a-GaAsSbSe (atomic ratio Ga:As:Sb:Se = 15:13:25:47) by ML-HSE06 (remark: a learned potential made the glass) → estimated Eg excluding tail states 1.81 eV
a-Si14.5Y11.9Al10.8O62.9 by ML-HSE06 (remark: a learned potential made the glass) → estimated band gap (tail states included) 5.65 eV